A fitted model's guesses for materials that may not exist (not simulated directly)

Ca2AuAl2 in C2/m
functional: ML-r2SCAN meta-GGA
plasma frequency along the direction where it is lowest: 2.33 eV

YCo5Bi2Sb2Ir12 in P21/m
functional: ML-r2SCAN meta-GGA
predicted energy gap including spin-orbit interaction: 0.00 eV